Machine-learning estimates, not calculations

Task: estimate the estimated r²SCAN+rVV10 result for the hexagonal V2AlC (0001)/tetragonal AgInSe2 (101) interface (remark: this method failed a lab check: work of separation).
Answer: W_sep 2.96 J/m^2

Q: What does estimated r²SCAN+rVV10 give for the cubic TiIr3 (100)/cubic YMg (100) interface?
A: The W_sep is 4.65 J/m^2.

Task: estimate the estimated r²SCAN+rVV10 result for the orthorhombic La3TaO7 (100)/cubic Cu3TaS4 (100) interface.
Answer: W_sep 1.26 J/m^2

Q: What does estimated r²SCAN+rVV10 give for the chalcopyrite ZnSnSb2 (110)/cubic ScAuSn (110) interface?
A: The W_sep is 1.96 J/m^2.

Q: What does estimated r²SCAN+rVV10 give for the cubic SrMg (111)/fcc Pd (111) interface?
A: The W_sep is 3.38 J/m^2.

Task: estimate the estimated r²SCAN+rVV10 result for the orthorhombic SrNbO3 (010)/tetragonal Pb2ZrTiO6 (100) [perovskite (110)] interface (remark: this method failed a lab check: work of separation).
Answer: W_sep 1.86 J/m^2

Q: What does estimated r²SCAN+rVV10 give for the CaCu5-type ThIr5 (10-10)/cubic SrPd2 (100) interface?
A: The W_sep is 2.93 J/m^2.

Task: estimate the estimated r²SCAN+rVV10 result for P-6m2 GaSe(0001) on C2/c Bi2Ti4O11(20-1).
Answer: W_sep 0.21 J/m^2

Q: What does estimated r²SCAN+rVV10 give for P63/mmc PtSn(10-10) on I-42d CuInS2(101) (remark: this method failed a lab check: work of separation)?
A: The W_sep is 1.05 J/m^2.

Task: estimate the estimated r²SCAN+rVV10 result for the hexagonal LaSeF (10-10)/rhombohedral CuAlO2 (01-12) interface.
Answer: W_sep 0.57 J/m^2

Q: What does estimated r²SCAN+rVV10 give for the cubic VH2 (111)/cubic C (111) interface (remark: this method failed a lab check: work of separation)?
A: The W_sep is 4.05 J/m^2.

Task: estimate the estimated r²SCAN+rVV10 result for the L12 ScRh3 (100)/orthorhombic Bi2SiO5 (100) interface (remark: this method failed a lab check: work of separation).
Answer: W_sep 3.01 J/m^2

Q: What does estimated r²SCAN+rVV10 give for the CsCl-type TmTl (100)/monoclinic NbSb2 (20-1) interface?
A: The W_sep is 2.57 J/m^2.

Q: What does estimated r²SCAN+rVV10 give for the hexagonal Ta3AlC2 (0001)/cubic NbN (100) interface?
A: The W_sep is 3.2 J/m^2.

Q: What does estimated r²SCAN+rVV10 give for the hexagonal LaZn5 (10-10)/cubic ThN (111) interface?
A: The W_sep is 2.52 J/m^2.

Q: What does estimated r²SCAN+rVV10 give for the orthorhombic Cu3Sn (100)/1T-PtTe2 (0001) interface?
A: The W_sep is 0.79 J/m^2.

Task: estimate the estimated r²SCAN+rVV10 result for the hexagonal TaB2 (10-11)/tetragonal Ba2SnO4 (001) interface (remark: this method failed a lab check: work of separation).
Answer: W_sep 0.57 J/m^2

Task: estimate the estimated r²SCAN+rVV10 result for the tetragonal TiGa3 (112)/cubic ZrIr3 (110) interface.
Answer: W_sep 4.45 J/m^2

Q: What does estimated r²SCAN+rVV10 give for the cubic NbN (100)/cubic LuRh2 (111) interface?
A: The W_sep is 3.03 J/m^2.

Q: What does estimated r²SCAN+rVV10 give for the hexagonal TaB2 (10-12)/cubic PbTe (110) interface (remark: this method failed a lab check: work of separation)?
A: The W_sep is 1.69 J/m^2.

Q: What does estimated r²SCAN+rVV10 give for In (101) in contact with Si3N4 (10−10) (α-silicon nitride structure) (remark: this method failed its lab check)?
A: The W_sep is 1.52 J/m^2.

Task: estimate the estimated r²SCAN+rVV10 result for the orthorhombic FeAl3Si2 (100)/tetragonal NaMgAs (001) interface (remark: this method failed a lab check: work of separation).
Answer: W_sep 0.71 J/m^2

Q: What does estimated r²SCAN+rVV10 give for the hcp Lu (0001)/hexagonal PdTe (0001) interface?
A: The W_sep is 3.78 J/m^2.

Task: estimate the estimated r²SCAN+rVV10 result for the monoclinic Ta6S (001)/layered LiNbO2 (0001) interface (remark: this method failed a lab check: work of separation).
Answer: W_sep 1.46 J/m^2

Task: estimate the estimated r²SCAN+rVV10 result for the cubic HfC (100)/cubic ZrRh3 (111) interface.
Answer: W_sep 3.21 J/m^2

Task: estimate the estimated r²SCAN+rVV10 result for the hexagonal ScB2 (10-11)/antifluorite Li2O (111) interface (remark: this method failed a lab check: work of separation).
Answer: W_sep 0.87 J/m^2

Q: What does estimated r²SCAN+rVV10 give for the tetragonal Zr3Ge (100)/cubic CoSi2 (110) interface?
A: The W_sep is 4.21 J/m^2.

Q: What does estimated r²SCAN+rVV10 give for the hexagonal Ti (10-10)/orthorhombic Ca2Si (100) interface (remark: this method failed a lab check: work of separation)?
A: The W_sep is 2.13 J/m^2.

Task: estimate the estimated r²SCAN+rVV10 result for the orthorhombic TaNi3 (001)/rhombohedral MgPdF6 (0001) interface (remark: this method failed a lab check: work of separation).
Answer: W_sep 3.35 J/m^2

Q: What does estimated r²SCAN+rVV10 give for the orthorhombic Ca2SnO4 (101)/rhombohedral KLaO2 (0001) interface?
A: The W_sep is 0.45 J/m^2.

Q: What does estimated r²SCAN+rVV10 give for the hexagonal AlB2 (0001)/hexagonal Si3N4 (0001) interface (remark: this method failed a lab check: work of separation)?
A: The W_sep is 2.23 J/m^2.

Task: estimate the estimated r²SCAN+rVV10 result for the cubic Laves phase HfMo2 (100)/β′-TaRu (111) interface.
Answer: W_sep 5.2 J/m^2